{"compound": "Y9Zn6Ga2Cu4Sn12", "space_group": "P-6m2", "method": "ML-DFT (r2SCAN)", "formation energy from the elements [eV/atom]": -0.54}
{"compound": "La5Al4Cu4Rh3Au2", "space_group": "Cm", "method": "ML-DFT (r2SCAN)", "formation energy from the elements [eV/atom]": -0.64}
{"compound": "MnLa4", "space_group": "I4/mmm", "method": "ML-DFT (r2SCAN)", "formation energy from the elements [eV/atom]": 0.04}
{"compound": "SrGd2WO7", "space_group": "P-1", "method": "ML-DFT (r2SCAN)", "formation energy from the elements [eV/atom]": -3.26}
{"compound": "PdAs2S4", "space_group": "Pca2_1", "method": "ML-HSE06+D3", "formation energy from the elements [eV/atom]": -0.20}
{"compound": "ScNb3In2C2", "space_group": "P3m1", "method": "ML-DFT (r2SCAN)", "formation energy from the elements [eV/atom]": -0.59}
{"compound": "CuTi2S4", "space_group": "C2/m", "method": "ML-DFT (r2SCAN)", "formation energy from the elements [eV/atom]": -1.29}
{"compound": "Mg3In8", "space_group": "C2/m", "method": "ML-DFT (r2SCAN)", "formation energy from the elements [eV/atom]": -0.05}
{"compound": "BaPd6Pt3", "space_group": "P2_1/m", "method": "ML-DFT (r2SCAN)", "formation energy from the elements [eV/atom]": -0.22}
{"compound": "CsLiAmO3", "space_group": "Cmcm", "method": "ML-DFT (r2SCAN)", "formation energy from the elements [eV/atom]": -2.39}
{"compound": "PbBi6O4(VO4)4", "space_group": "P-1", "method": "ML-DFT (r2SCAN)", "formation energy from the elements [eV/atom]": -1.96}
{"compound": "Mg10Cu5Bi4Sb6Au5", "space_group": "P1", "method": "ML-DFT (r2SCAN)", "formation energy from the elements [eV/atom]": -0.34}
{"compound": "Tb5ZnTe4", "space_group": "P6_3cm", "method": "ML-r2SCAN+rVV10", "formation energy from the elements [eV/atom]": -1.33}
{"compound": "La2Rh3C2", "space_group": "P6_3/mmc", "method": "ML-DFT (PBEsol)", "formation energy from the elements [eV/atom]": -0.41}
{"compound": "Ca8LaPd6", "space_group": "R-3", "method": "ML-DFT (r2SCAN)", "formation energy from the elements [eV/atom]": -0.60}
{"compound": "Mg2ZrAl8Au9O2", "space_group": "Cmcm", "method": "ML-DFT (r2SCAN)", "formation energy from the elements [eV/atom]": -0.90}
{"compound": "Ru2TaIn", "space_group": "Fm-3m", "method": "ML-r2SCAN+rVV10", "formation energy from the elements [eV/atom]": -0.41}
{"compound": "Fe18AlO38", "space_group": "P-3", "method": "ML-DFT (r2SCAN)", "formation energy from the elements [eV/atom]": -1.44}
{"compound": "Na8SnO6", "space_group": "R-3", "method": "ML-DFT (r2SCAN)", "formation energy from the elements [eV/atom]": -1.54}
{"compound": "IrTiSn4", "space_group": "C2/m", "method": "ML-DFT (r2SCAN)", "formation energy from the elements [eV/atom]": -0.21}
{"compound": "CuNiSb", "space_group": "Pmm2", "method": "ML-DFT (r2SCAN)", "formation energy from the elements [eV/atom]": -0.07}
{"compound": "La6Al4ZnAgPd2", "space_group": "Imm2", "method": "ML-revTPSS", "formation energy from the elements [eV/atom]": -0.51}
{"compound": "Ho3(SO3)4F", "space_group": "P63mc", "method": "ML-DFT (r2SCAN)", "formation energy from the elements [eV/atom]": -2.48}
{"compound": "Ti2PtP", "space_group": "P2_1/m", "method": "ML-DFT (r2SCAN)", "formation energy from the elements [eV/atom]": -1.15}